Learned estimates of DFT results for materials that may not exist (not simulated directly).

When I41/amd NbBO4(110) on P-421m BaS3(001) is calculated with ML-r2SCAN+rVV10 (remark: this method failed a lab check), the separation work is 0.5 J m-2.

When Fm-3m NaCl(100) on Pbcn MgNb2O6(010) is calculated with ML-r2SCAN+rVV10 (remark: this method failed a lab check), the separation work is 0.6 J m-2.